These calculated values have been blurred a little, so none is exact

* monoclinic HfO2 (P21/c), Sc on Hf's site next to Ti on Hf's site: approximate hybrid DFT (HSE06) binding energy Eb (Sc_Hf^- + Ti_Hf^- ⇌ (Sc_Hf–Ti_Hf)^2-, positive = bound) 0.11 eV